Estimated by a model fitted to DFT

{"formula": "I4/mcm Cr5B3(112) on P63/mmc C(0001)", "xc": "ML-r²SCAN+rVV10", "work of separation [J/m²]": 1.53}
{"formula": "Pnma Sn2S3(001) on top of Pnma GeSe(100)", "xc": "ML-r²SCAN+rVV10", "work of separation [J/m²]": 0.29}
{"formula": "Pnma SrSnO3(101) on I41/a BaWO4(001)", "xc": "ML-r²SCAN+rVV10", "work of separation [J/m²]": 0.94}
{"formula": "Pm-3m FeNi3(110) on I-42d AgGaTe2(110)", "xc": "ML-r²SCAN+rVV10", "remark": "this method failed a lab check: work of separation", "work of separation [J/m²]": 2.25}
{"formula": "V(110) on SrVO3(110) (cubic perovskite structure)", "xc": "ML-r²SCAN+rVV10", "remark": "this method has passed no lab check, and failed one on pairs that react", "work of separation [J/m²]": 3.08}
{"formula": "Ama2 Sr2SnS4(100) on top of F-43m CdSe(110)", "xc": "ML-r²SCAN+rVV10", "work of separation [J/m²]": 0.77}
{"formula": "F-43m CuI(100) on top of Pm-3m CsBr(100)", "xc": "ML-r²SCAN+rVV10", "work of separation [J/m²]": 0.61}
{"formula": "C2/m MgV2O6(001) on top of R-3c AlF3(01-12)", "xc": "ML-r²SCAN+rVV10", "work of separation [J/m²]": 0.7}
{"formula": "P2_13 CoSi(100) on top of Fd-3m LaPt2(100)", "xc": "ML-r²SCAN+rVV10", "work of separation [J/m²]": 2.81}
{"formula": "P63/mmc WB2(0001) on P42/mnm TiO2(101)", "xc": "ML-r²SCAN+rVV10", "remark": "this method failed a lab check: work of separation", "work of separation [J/m²]": 2.85}
{"formula": "Fd-3m ZrMo2(111) on top of Pm-3m TmIn3(100)", "xc": "ML-r²SCAN+rVV10", "work of separation [J/m²]": 3.5}
{"formula": "P-6m2 MoP(10-11) on Pnma SrCaSi(101)", "xc": "ML-r²SCAN+rVV10", "remark": "this method failed a lab check: work of separation", "work of separation [J/m²]": 2.01}
{"formula": "P2_1/c Pd7Se2(10-1) on top of I4/mmm Na4OI2(001)", "xc": "ML-r²SCAN+rVV10", "remark": "this method failed a lab check: work of separation", "work of separation [J/m²]": 0.55}
{"formula": "P6/mmm ThNi2(10-10) on top of F-43m GaAs(110)", "xc": "ML-r²SCAN+rVV10", "remark": "this method failed a lab check: work of separation", "work of separation [J/m²]": 3.19}
{"formula": "Pm-3n Nb3Au(110) on top of P6_3/mmc Ti2GaC(0001)", "xc": "ML-r²SCAN+rVV10", "work of separation [J/m²]": 4.06}
{"formula": "R-3c LaAlO3(10-14) on top of Cmcm TlI(010)", "xc": "ML-r²SCAN+rVV10", "work of separation [J/m²]": 0.49}
{"formula": "I4/mcm W5Si3(110) on P63/mmc Dy(0001)", "xc": "ML-r²SCAN+rVV10", "work of separation [J/m²]": 3.73}
{"formula": "Fm-3m Cu(111) on Cmc21 WP2(010)", "xc": "ML-r²SCAN+rVV10", "work of separation [J/m²]": 2.09}
{"formula": "P6/mmm TaB2(10-11) on P63/mmc C(0001)", "xc": "ML-r²SCAN+rVV10", "work of separation [J/m²]": 0.37}
{"formula": "Cmcm Hf3AlN(010) on top of Pm-3m Cu3Au(110)", "xc": "ML-r²SCAN+rVV10", "work of separation [J/m²]": 4.08}
{"formula": "Fm-3m K2SnCl6(100) on top of P6_3mc CdS(11-20)", "xc": "ML-r²SCAN+rVV10", "work of separation [J/m²]": 0.32}
{"formula": "I4/mmm Sr2TiO4(001) on top of Pnma SrSnO3(001)", "xc": "ML-r²SCAN+rVV10", "work of separation [J/m²]": 0.94}
{"formula": "I4/mmm Sm2O2Te(103) on top of Pm-3m BaSnO3(110)", "xc": "ML-r²SCAN+rVV10", "work of separation [J/m²]": 1.54}
{"formula": "Pnma ZrPtGe(100) on top of Pnnm Pd2B(010)", "xc": "ML-r²SCAN+rVV10", "work of separation [J/m²]": 3.67}